Estimated by a model fitted to DFT

With ML-predicted r²SCAN+rVV10, we obtain for cubic HfRu(110) covered by β-Mo$_2$N(101) a work of separation (WoS) of 4.68 J/m².